Estimates, from a fitted model

Columns: ML-estimated ionization energy [eV]; ML-estimated formation energy [eV atom⁻¹]; ML-estimated volume per atom [Å³ per atom]; ML-estimated thermal conductivity k [W/m·K]
S3 Si1 Sr1: 6.69 -1.58 24 1.2
Hf2 S9 Sn3 Sr1: 5.59 -1.26 23 0.78
In2Ga7N9: 6.23 -0.56 12.3 33
CPbH6NF3: 7.17 -0.95 10.0 0.9
K(MnSe)2: 4.09 -0.99 25 2.2
Ca1 K6 Te4: 4.11 -1.31 41 1.1
GeS0.2Se1.8: 6.34 -0.35 27 1.6
CH6NPdCl3: 6.69 -0.50 13.1 1.4
Na3 Nb1 Te4: 5.32 -0.75 33 0.78
Br3 Sc1: 7.72 -1.99 30 1.7
Br1 Na3 S1: 4.87 -1.47 25 2.1
CsNa2P: 1.98 -0.43 29 1.0
Ba2 Be1 P2: 3.19 -1.03 27 1.4
ZrS0.59Se1.41: 6.34 -1.59 24 5.3
CsMnC2: 3.13 0.12 22 5.6
Cu1.79Li0.21SnS3: 5.45 -0.50 20 1.7
As9 Eu5 S18: 5.16 -0.90 24 1.3
Hg3H11C14N6Cl10: 6.83 -0.12 15.1 1.5
F4 H4 O11 S2: 9.48 -0.72 12.5 1.4
In0.99Al0.01N: 5.77 -0.10 15.3 61
HfS1.32Se0.68: 6.64 -1.69 23 5.7
C2 F5 N4 Sm4: 6.32 -2.54 13.5 2.6
CdH4Se4Br2C2: 6.18 -0.09 20 1.0
Cu5 K1 S3: 4.06 -0.49 17.5 0.67